| Compound | Theory | Remark | Young's modulus E [GPa] |
|---|---|---|---|
| amorphous Zn80Sn16Ga4 oxide | ML-r²SCAN+rVV10 | a learned potential made the glass | 101 |
| amorphous W60Hf40 oxide | ML-r²SCAN+rVV10 | a learned potential made the glass | 54 |
| amorphous Mg31In12Te57 | ML-r²SCAN+rVV10 | a learned potential made the glass | 31.4 |
| amorphous Fe53Mo20Si18P9 | ML-DFT-r2SCAN | a learned potential made the glass; the modulus is about 15% above a fully relaxed glass's | 165 |
| amorphous Si₉₂H₆Cu₂ (density 2.368 g/cm³) | ML-r²SCAN+rVV10 | a learned potential made the glass | 114 |
| amorphous Si65Al30Y5 oxynitride with 65% N | ML-r²SCAN+rVV10 | a learned potential made the glass | 193 |
| amorphous Ge39Sb32Te29 | ML-r²SCAN+rVV10 | a learned potential made the glass | 35.1 |
| amorphous In₄₉Hf₂₁S₃₀ | ML-r²SCAN+rVV10 | a learned potential made the glass | 55 |
| amorphous Zn45In34Ga21 oxide | ML-r²SCAN+rVV10 | a learned potential made the glass | 101 |
| amorphous Pb64Nb27Hf9 oxide | ML-r²SCAN+rVV10 | a learned potential made the glass | 39.7 |
| Fe₈₁Hf₉B₁₀ glass | ML-DFT-r2SCAN | a learned potential made the glass; the modulus is about 15% above a fully relaxed glass's | 143 |
| amorphous As₃₄Ga₇Se₅₉ | ML-r²SCAN+rVV10 | a learned potential made the glass | 17.4 |
| amorphous Si₅₈Ca₁₂S₃₀ | ML-r²SCAN+rVV10 | a learned potential made the glass | 60 |
| amorphous Zr35Ir21Cu26Ta18 | ML-DFT-r2SCAN | a learned potential made the glass; the modulus is about 15% above a fully relaxed glass's | 105 |
| amorphous W53Al25Hf22 oxynitride with 38% N | ML-r²SCAN+rVV10 | a learned potential made the glass | 119 |
| amorphous 60.2PbO-13.6Ga₂O₃-26.1ZrO₂ (mol%) | ML-r²SCAN+rVV10 | a learned potential made the glass | 48.0 |
| amorphous 53.8B₂O₃-46.2ZnO (mol%) | ML-r²SCAN+rVV10 | a learned potential made the glass | 56 |
| amorphous Ge₅₅Te₄₅ | ML-r²SCAN+rVV10 | a learned potential made the glass | 33.7 |
| Zn₂₃P₆Hf₇₁ glass | ML-r²SCAN+rVV10 | a learned potential made the glass | 103 |
| amorphous 77.5HfO₂-11.5TiO₂-4.7Sc₂O₃-6.3SiO₂ (mol%) | ML-r²SCAN+rVV10 | a learned potential made the glass | 141 |
| Hf₅₀Si₃₃Mo₁₇ glass | ML-DFT-r2SCAN | a learned potential made the glass; the modulus is about 15% above a fully relaxed glass's | 155 |
| amorphous zirconium lead aluminum oxynitride (Pb/(Zr+Pb+Al) = 0.06, Al/(Zr+Pb+Al) = 0.05, N/(N+O) = 0.42) | ML-r²SCAN+rVV10 | a learned potential made the glass | 141 |
| amorphous Si₀.₅₅La₀.₂₄Al₀.₂₁O₀.₉₀₆N₀.₅₇₉ | ML-r²SCAN+rVV10 | a learned potential made the glass | 119 |
| amorphous 84Al₂O₃-16P₂O₅ (mol%) | ML-r²SCAN+rVV10 | a learned potential made the glass | 132 |
| amorphous Ge₂₅Sb₂₆S₂₃Se₂₆ | ML-r²SCAN+rVV10 | a learned potential made the glass | 25.1 |
| amorphous Ge4Te94S2 | ML-r²SCAN+rVV10 | a learned potential made the glass | 18.9 |
| amorphous Ta80Al20 oxide | ML-r²SCAN+rVV10 | a learned potential made the glass | 93 |
| amorphous H₃₆Ba₃₂C₁₆N₁₆ (density 2.721 g/cm³) | ML-r²SCAN+rVV10 | a learned potential made the glass | 82 |
| amorphous Si72Ti13Ba11B4 oxide | ML-r²SCAN+rVV10 | a learned potential made the glass | 57 |
| amorphous Zn₀.₆₄Y₀.₁₉Bi₀.₁₇O₀.₄₇₂N₀.₄₇₂ | ML-r²SCAN+rVV10 | a learned potential made the glass | 81 |
| amorphous 62.9ZnO-24.7HfO₂-12.4In₂O₃ (mol%) | ML-r²SCAN+rVV10 | a learned potential made the glass | 106 |
| Nb₇₇Ge₂₃ glass | ML-DFT-r2SCAN | a learned potential made the glass; the modulus is about 15% above a fully relaxed glass's | 138 |